Calculated results with some random noise added

wurtzite GaN [P6_3mc], F–P defect pair (F_i–P_N)
functional: approximate HSE06 hybrid DFT
remark: F_i can rearrange into a lower defect
binding energy of the complex for P_N⁺ + F_i⁺ + h⁺ -> (P_N-F_i)³⁺ (positive = bound): 3.64 eV

InGaZnO4 [P2/m], W–F defect pair (W_In–F_O), atomically ordered alloy
functional: approximate HSE06 hybrid DFT
remark: F_O–W_In(+4) may not be converged
(4+/3+) thermodynamic transition level above the valence band edge: 1.84 eV